Approximate values from a learned model for possibly hypothetical materials.

CaSrAl4O8 in P-31m; ML-r2SCAN meta-GGA; electron effective mass m* 0.4 m_e
tetragonal SrAs<sub>3</sub>In<sub>4</sub> in P4/mmm, no. 123; ML-DFT (PBEsol); bulk modulus B<sub>0</sub> 48 GPa
β-PbAlO(BO<sub>3</sub>); ML-r2SCAN meta-GGA; E<sub>f</sub> -2.5 eV per atom
amorphous Si68Al32 oxynitride with 7% N; an ML model of a learned potential; density 2.4 g/cm3
orthorhombic KNiVO<sub>4</sub>·H<sub>2</sub>O(010) surface in Pmn2<sub>1</sub>, no. 31, from the bulk band edges; ML-r2SCAN+U; valence band maximum below the vacuum level 4.7 eV
hexagonal TiAs<sub>2</sub> in P6<sub>3</sub>/mmc, no. 194, v<sub>As</sub> migration, ion charge: -2, path: the easiest; ML-r2SCAN+rVV10 on a learned potential's paths; migration barrier 0.6 eV
monoclinic Cs<sub>2</sub>BeCl<sub>3</sub>F in C2/m, no. 12; ML-r2SCAN+rVV10; electron effective mass m* 0.4 m_e
monoclinic Sr<sub>2</sub>Mg<sub>3</sub>F<sub>10</sub> in C2/m, no. 12; ML-r2SCAN meta-GGA; electron effective mass m* 0.5 m_e
amorphous Te<sub>0.72</sub>Al<sub>0.19</sub>Hf<sub>0.09</sub>O<sub>x</sub>; ML-r2SCAN+rVV10 (remark: a learned potential made the glass); formation energy per atom -1.7 eV per atom
orthorhombic WNi<sub>3</sub>(010) surface in Pmmn, no. 59; ML-r2SCAN meta-GGA; work function 4.9 eV
NdNi2S2 in I4/mmm, (114) surface; ML-RPBE; adsorption energy of atomic nitrogen at the GGA-RPBE level 1.0 eV
WGe2 on ZnO(10-10); ML-r2SCAN with HSE06 band edges (remark: this method failed a lab check); n-type barrier height 0.0 eV
hexagonal Ta<sub>6</sub>MnSn<sub>2</sub> in P-62m, no. 189; ML-HSE06 hybrid DFT; predicted E<sub>gap</sub> 0.0 eV
monoclinic ThFeGe<sub>2</sub> in C2, no. 5; ML-r2SCAN meta-GGA; α<sub>V</sub>/3 at 300 K 11 10⁻⁶/K
triclinic LiBiSe<sub>2</sub> in P-1, no. 2; ML-r2SCAN and r2SCAN+rVV10; high-frequency dielectric constant 11
tetragonal KSmCu<sub>2</sub>F<sub>8</sub> in I422, no. 97; ML-HSE06 hybrid DFT (remark: 4f levels left out); predicted E<sub>gap</sub> 5.5 eV
orthorhombic ScGa<sub>2</sub>N<sub>3</sub> in Cmc2<sub>1</sub>, no. 36, at T = 300 K; ML-r2SCAN meta-GGA; isotopically pure κ<sub>ph</sub> 48 W m-1 K-1
monoclinic CoHfF<sub>6</sub>(50-1) surface in C2/m, no. 12; ML-r2SCAN+U+rVV10; E<sub>surf</sub> 0.5 J/m^2
Ca2LaAl6 in P6/mmm; ML-r2SCAN meta-GGA; predicted E<sub>gap</sub> 0.0 eV
monoclinic BTeO<sub>4</sub> in P2<sub>1</sub>/c, no. 14; ML-r2SCAN meta-GGA; bulk modulus B<sub>0</sub> 52 GPa
hexagonal LaTa<sub>5</sub>N<sub>6</sub>(0001) surface in P6<sub>3</sub>/mmc, no. 194; ML-r2SCAN meta-GGA; work function 2.8 eV
rhombohedral Ra<sub>15</sub>Al<sub>4</sub>Bi<sub>6</sub>Se<sub>30</sub> in R-3c, no. 167; ML-HSE06 hybrid DFT; predicted E<sub>gap</sub> 2.3 eV
orthorhombic KBa<sub>4</sub>O<sub>5</sub> in Immm, no. 71; ML-r2SCAN+rVV10; predicted E<sub>gap</sub> 0.0 eV
tetragonal Ca<sub>3</sub>Te<sub>5</sub>Pd<sub>8</sub>Pt in I4mm, no. 107; ML-r2SCAN meta-GGA; predicted E<sub>gap</sub> 0.0 eV
MnWO₄ in P2/c; ML-r2SCAN meta-GGA; electron effective mass m* 3 m_e
I4/mcm Mo5Si3(100) on P63/mcm Nb5N6(0001), fit 2; ML-r2SCAN+rVV10 (remark: this method failed a lab check); work of separation (WoS) 3.2 J/m^2
Sr3CaB8O16 in Pba2; ML-r2SCAN meta-GGA; electron effective mass m* 0.6 m_e
zirconium diselenide monolayer supported on bismuth(01-12); ML-r2SCAN+rVV10 with HSE06 band edges (remark: this method failed a lab check); n-type barrier height 0.2 eV
monoclinic GeBi<sub>2</sub>SbSe<sub>4</sub> in C2/m, no. 12; ML-rev-vdW-DF2; E<sub>f</sub> -0.2 eV per atom
cubic ordered GaSb<sub>0.125</sub>P<sub>0.875</sub> in F-43m, no. 216; ML-r2SCAN+rVV10; shear modulus 54 GPa
BaMg5Ge3 in Cmcm; ML-r2SCAN meta-GGA (remark: without LO-TO splitting); highest phonon wavenumber at q = 0 (without LO–TO splitting) 308 1/cm
a-SiO<sub>2</sub>/(Zr,P)O<sub>x</sub>/a-HfO<sub>2</sub> (Zr:P = 75:25 in the interlayer); ML-r2SCAN meta-GGA (remark: a learned potential made the glass; this method failed a lab check; the HfO2 is largely crystalline); V<sub>t</sub> shift -0.18 V